Estimates, from a fitted model

For each compound: ML-estimated bandgap [eV]; ML-estimated thermal conductivity [W/(m K)]; ML-estimated enthalpy of formation [eV atom⁻¹]
RbSiB3O7: 7.32 3.20 -2.8
CaSnHgTe4: 0.89 0.483 -0.62
Se0.8Te0.2: 1.44 1.23 -0.01
K2Ce(NbO4)2: 2.81 1.83 -3.0
Gd1.98Eu0.02Mo3O12: 3.87 2.21 -2.6
BaNaSbTe3: 1.06 0.500 -1.0
Cu1.18Al0.82Se1.9: 2.34 2.22 -0.70
BiH2.97F0.03: 2.13 2.73 0.24
Ba4Ge3Se0.5S8.5Cl2: 2.78 0.73 -1.6
Sr2LaNbO6: 3.99 1.70 -3.3
CsRhC2: 2.19 5.2 0.06
C0.1Si0.9: 0.92 31.0 0.00
Cs3Bi2F0.1Cl8.9: 3.16 0.281 -1.6
RbAlIn2SiS7: 3.27 0.87 -1.1
Sm3MnBiS7 (P63): 1.50 0.89 -1.7
SiAg2HgS4: 2.20 0.401 -0.42